Within ML-r2SCAN+rVV10, TaC(100)/1L SnS is found to have a work of adhesion W_adh for rigid separation of 0.83 J/m^2.
Within ML-r2SCAN+rVV10 with HSE06 band edges, Zn(0001)/Pb-terminated PbTiO₃(100) is found to have a Schottky barrier Φn of 1.26 eV.
Sb vacancy in InAl4BiSb4 (space group P3m1) was studied in ML-DD-RSH-CAM (remark: further charges may be stable), where its E(0/-) - E_VBM equals 0.47 eV.
Within ML-r2SCAN+rVV10 with HSE06 band edges, the face-centered cubic Pt(100)/trigonal SiO₂(10-10) contact (remark: this method failed a lab check) is found to have a Schottky barrier Φn of 4.41 eV.
amorphous Si72Ta28 oxide was studied in an ML model of a learned potential, where its mass density equals 3.54 g cm⁻³.
Within ML-DFT (r2SCAN), BaSrIn2Se5 (space group Pna21) is found to have an εs of 13.9.
Within ML-DFT (r2SCAN), Hf2NiCo (space group Fm-3m) is found to have a Drude plasma energy ħΩ_p of 4.65 eV.
Within ML-DFT (r2SCAN), Y₇Ta₈Si₁₆ (space group R-3m, No. 166) is found to have a bulk modulus B0 of 140 GPa.
Within ML-r2SCAN+U, BaSr₄ZnNi₂O₉ (space group R32, No. 155) is found to have an estimated VBM–CBM gap of 1.27 eV.
Within ML-r2SCAN on a learned potential's paths, oxygen diffusion via vacancies in NaAlO₂ (space group Ia-3d, No. 230) (ion charge: -2, path: the easiest) is found to have a migration barrier of 0.95 eV.
N on O's site in AgInW2O8 (space group P2/c) was studied in ML-r2SCAN with HSE06 band edges (remark: further charges may be stable), where its E(0/-) - E_VBM equals 0.89 eV.
Within ML-DFT (r2SCAN), Zr3AuNiPtAl3 (space group P-6) is found to have a bulk modulus B0 of 152 GPa.
Within ML-r2SCAN and HSE06, Mg₂ScY₃S₈ (space group R-3m, No. 166) is found to have an εs of 11.7.
Ta₃S₄ (space group P-3m1, No. 164) was studied in ML-r2SCAN+rVV10, where its bulk modulus B0 equals 81 GPa.
Within ML-r2SCAN+rVV10 with HSE06 band edges, cubic Ca₃SnO(100) on top of cubic BP(110) is found to have a valence band step from the substrate to the film of 1.60 eV.
The (11-1) surface of CaW4O9 (space group P2/c) was studied in ML-DFT (r2SCAN), where its surface energy equals 1.14 J/m^2.